Formula; Space group; Functional; Result
Bi2 Cu1 Pd2 Pt1 Ru1; R3m, No. 160; ML-DFT (r2SCAN); wavelength (dip in reflectance) 499 nm
Ba2PuRuO6; Fm-3m; ML-DFT (r2SCAN); Young's modulus 180 GPa